In place of calculations or measurements, all entries below give a machine-learned model's estimate of what the named method would yield. Some random noise has been added.

What does surrogate HSE06 hybrid DFT give for the association energy (neutral pair from neutral constituents, positive means attraction) of the Ru_Zn–W_i pair in ZnTe? 2.51 eV.
Surrogate HSE06 hybrid DFT pair binding energy (positive means attraction) for neutral defects for the vacancy-lithium pair (V$_{O}$–Li$_{Si}$) in zirconium orthosilicate (I4$_1$/amd, no. 141): 8.0 eV.
For a Bi–As defect pair (BiO–AsO) in quartz-type GeO2, the surrogate HSE06 hybrid DFT binding energy (positive if bound) for neutral defects is 0.60 eV.
For Cl on N's site next to interstitial Li in BN (F-43m), the binding energy for neutral defects (energy released on pairing) at the surrogate HSE06 hybrid DFT level of theory is 0.8 eV.
The table lists the surrogate HSE06 hybrid DFT pair binding energy (neutral pair from neutral constituents, isolated defects minus complex) for a complex of the Ni interstitial and the Fe interstitial in zinc blende indium phosphide as 1.1 eV.
In the surrogate HSE06 hybrid DFT description of a defect pair in single-layer WS<sub>2</sub> with the Bi-on-W substitution next to C on the W sublattice, the association energy (energy released on pairing, with all species neutral) is 1.7 eV.
The binding energy (positive if they attract) (between neutral defects) for the iron-silver pair (Fe_i–Ag_Si) in ZrSiO4 (I4_1/amd), according to surrogate HSE06 hybrid DFT, is about 6.2 eV.
The binding energy (positive if they attract) (between neutral defects) obtained with surrogate HSE06 hybrid DFT for the hafnium interstitial adjacent to an indium-for-gallium substitution in beta-gallium(III) oxide is 0.8 eV.
The surrogate HSE06 hybrid DFT data give the pairing energy for neutral defects (energy cost of separating the pair) for the iron–platinum complex (Fe_i–Pt_i) in ordered Hf0.5Zr0.5O2 (Pc, no. 7, an ordered alloy) as about 1.2 eV.
